# Properties predicted by machine learning for real and hypothetical materials (not simulated directly)

RbGeNpS₃ (space group Cmcm, #63) / ML-DFT-HSE06 / predicted energy gap 1.1 eV
AgAlS₂(110) (I-42d) on a ScAlO₃(001) (Pnma) substrate / ML-r2SCAN+rVV10 with HSE06 band edges / valence band offset of AgAlS₂ with respect to ScAlO₃ 2.1 eV
Ra₈Pd₂₃TiO₃₂ (space group Imm2, #44), (110)-oriented surface / ML-DFT-r2SCAN / surface energy σ 1.3 J m-2
GaIr₃O₈ (space group Immm, #71), (001)-oriented surface / ML-RPBE / RPBE adsorption energy of S -0.1 eV